Properties predicted by machine learning:

crystal & method & remark & work per unit area to separate the interface into two free surfaces [J/m2] \\
\hline
I4/mcm Hf2Si(101) on R-3c LaAlO3(01-12) & ML-r²SCAN+rVV10 & this method failed a lab check & 2.03 \\